ML-DFT (r2SCAN) gives NbMnSb (niobium manganese antimonide) in Imma a bulk modulus of 111 GPa. ML-r2SCAN+rVV10 predicts that RbHg$_2$LaS$_4$ (rubidium mercury lanthanum sulfide) in I$\bar{4}$2m has a bulk modulus of 41.4 GPa. ML-r2SCAN+U gives La$_3$Al$_2$O$_7$ (lanthanum aluminum oxide) in Fmmm a bulk modulus of 173 GPa. ML-DFT (r2SCAN) gives ZnOsO4 in P2 a bulk modulus of 176 GPa.